Provenance: each value below was estimated by a machine-learned model emulating the named method, and none was calculated or measured. Some random noise has been added.

Within the ML-estimated HSE06 approximation, the pair binding energy (neutral charge states, negative if unbound) for Sn on the Si sublattice directly beside the Ta_Si substitutional defect in silicon takes the value 0.9 eV.
In the ML-estimated r2SCAN description of substitutional Te at the interface of Sb on Si(001) (remark: an idealized interface), the dopant segregation energy is about -1.35 eV.
Q: What is the ML-estimated r2SCAN segregation energy (negative when the best interface site is more stable than a site inside the semiconductor) for one Fe atom in an interstitial position at an interface site in the Zr5Ge3 (Mn5Si3 type)/Ge(111) stack (remark: an idealized interface)? A: about -2.6 eV.
The ML-estimated HSE06 defect-pair binding energy for a defect pair in θ-Al2O3 with a single La atom replacing Al next to one Co atom in place of a host Al atom (remark: all defects neutral) is 0.1 eV.
What does ML-estimated r2SCAN give for the interface segregation energy (lowest-energy interface site minus semiconductor bulk site) of interstitial Mn at an interface site in the PdAs2/Si(001) stack (remark: an idealized interface)? -1.78 eV.
For Pt on a host lattice site and one Pt atom in place of a host Si atom side by side in silicon, the pair binding energy (neutral charge states, negative if unbound) expected from ML-estimated HSE06 is about 0.2 eV.
Our ML-estimated HSE06 estimate of the binding energy (cost of moving the two defects far apart, all species neutral) for a single Ga atom replacing Si immediately neighbouring Ag at an interstitial site in Si (Fd-3m) is about 1.4 eV.
